Estimated by a model fitted to DFT

| Crystal | Space group | Case | Functional | Result |
|---|---|---|---|---|
| Si | Fd-3m | Zr migration by the interstitial mechanism, diamond-cubic, charge +1 | surrogate HSE06 | migration energy 2.42 eV |
| SiC | - | interstitial As atom in the -1 charge state, 3C | surrogate r2SCAN | rate-limiting migration barrier 1.74 eV |